We used a machine-learned model to estimate what the named method would give for every value below; these are not calculations or measurements. Some random noise has been added.

If you need the total vacancy-dopant binding energy for a vacancy whose nearest neighbours include two Si and one Se in germanium (remark: all defects neutral), surrogate HSE06 gives 2.7 eV.
The predicted attachment energy (one extra neutral interstitial joining a neutral cluster, positive if bound) for a single Hf interstitial attached to the Ge2V complex in silicon, using surrogate HSE06, is 3.7 eV.
For the Mn-on-Ge substitution next to one Al atom in an interstitial position in Ge (Fd-3m), the binding energy (energy released when two neutral defects form a neutral pair) expected from surrogate HSE06 is 2.6 eV.
The table lists the surrogate HSE06 binding energy (drop in energy from two distant neutral defects to one neutral pair) for SiGe (F-43m) with the Ga-on-Ge substitution sitting right next to S at a site normally held by Si as 1.7 eV.
Evaluating the binding energy of the added interstitial for a single Cr interstitial held at the vacancy-centred SiV cluster in Ge (Fd-3m) (remark: all defects neutral) with surrogate HSE06 gives 3.9 eV.
For reference, the surrogate HSE06 neutral-pair binding energy for Ge (Fd-3m) with the Ti_i defect sitting right next to interstitial Co is 1.74 eV.
At the surrogate HSE06 level, the neutral complex binding energy for a defect pair in SiGe (F-43m) with O on the Si sublattice next to Mg occupying one Ge site is about 3.6 eV.
For the Sc interstitial directly beside the Be-on-Si substitution in Si, surrogate HSE06 gives the pair binding strength (energy by which the neutral pair lies below its separate neutral constituents) as about 2.3 eV.
For germanium containing Zr at an interstitial site and the Nb-on-Ge substitution as nearest neighbours, the binding energy (energy released when two neutral defects form a neutral pair) at the surrogate HSE06 level of theory is 1.90 eV.
In the case of the Co interstitial added to a vacancy whose nearest neighbours include two P in Si (remark: all defects neutral), the incremental interstitial binding energy from surrogate HSE06 is 4.0 eV.
With the surrogate HSE06 functional, the neutral-interstitial binding energy for Ge containing the Ti_i defect attached to the vacancy-centred Ga2V cluster works out to about 2.68 eV.
This section concerns a single F interstitial trapped by the C4V cluster in silicon (remark: all defects neutral), whose interstitial trapping energy in surrogate HSE06 is 1.10 eV.
Within the surrogate HSE06 approximation, the pair binding strength (energy by which the neutral pair lies below its separate neutral constituents) for S at an interstitial site directly beside the Sr_Ge substitutional defect in SiGe takes the value about 2.8 eV.
The pair stabilization energy (energy saved by combining two neutral defects into a neutral complex) that surrogate HSE06 assigns to the S_Si substitutional defect and an extra Hf atom between lattice sites in adjacent positions in the SiGe lattice is 1.6 eV.
